Cs2Pb5O11 in C2/m, No. 12 by ML-DFT (r2SCAN) → mean electron mass 0.4 m_e
AgYHP3O10 in P-1, No. 2 by ML-DFT (r2SCAN) → mean electron mass 0.6 m_e
Fr2CuF4 in Cmce, No. 64 by ML-DFT (r2SCAN) → mean electron mass 11 m_e
ZnAl2GeSb4 in I-4 by ML-r²SCAN+rVV10, without spin-orbit coupling, over all directions → mean electron mass 0.22 m_e
Rb2Sr2CdSe4 in P4/mbm, No. 127 by ML-r²SCAN+rVV10 → mean electron mass 0.3 m_e
KBiO2 in P42/mnm, No. 136 by ML-DFT (r2SCAN) → mean electron mass 0.6 m_e
Pr5C2Cl9 in P-1, No. 2 by ML-DFT (r2SCAN) → mean electron mass 4 m_e
Ge3Se5F2 in P-1 by ML-r²SCAN+rVV10 → mean electron mass 0.5 m_e
Sr2SbH in P4mm, No. 99 by ML-r²SCAN+rVV10 → mean electron mass 0.5 m_e
KLiPr2Mo4O16 in C2/c, No. 15 by ML-DFT (r2SCAN) → mean electron mass 9 m_e
Na3TaO4 in I4/mmm by ML-DFT (r2SCAN) → mean electron mass 0.6 m_e
NaBaHgBi in F-43m, No. 216 by ML-r²SCAN+rVV10 → mean electron mass 0.17 m_e